Estimates, from a fitted model

Columns: ML-estimated highest phonon frequency [cm^-1]; ML-estimated formation enthalpy [eV/atom]; ML-estimated Debye temperature [K]; ML-estimated volume per atom [Å³]
Nd4Mg3Cd6Se15: 263 -1.4 210 26
ordered FeS2.5Te0.5: 435 -0.38 340 18.7
BaSrLiZn2P3: 370 -0.9 330 22
V2Ti2O9: 974 -2.8 480 13.6
silver arsenide: 164 0.03 190 17.7
Rb2ZnF4: 398 -2.9 280 17.0
Ba2Al2GeO7: 903 -3.1 410 15.4
BaTb2O4: 587 -3.6 370 15.9
scandium(III) selenide: 284 -1.9 300 24
Bi1.988Ca0.012Te3: 136 -0.17 160 34
Ba2CdSb2: 148 -1.0 180 37
K2Ba2O3: 348 -2.2 250 22
NaReS4: 486 -0.59 190 23
Ba2Sb3RhO11: 803 -2.0 370 13.9
Ba3Sc0.6Yb3.4O9: 637 -3.5 360 15.6
Sr2YRhO5: 700 -2.8 400 14.1